Estimates from a network trained on simulations for possibly hypothetical materials.

mullite-type BiMn2O5; ML-r²SCAN+U; shear modulus of elasticity: 73 GPa
Re(CO3)2 (P2_1/c, monoclinic); ML-r²SCAN+U; shear modulus of elasticity: 25.7 GPa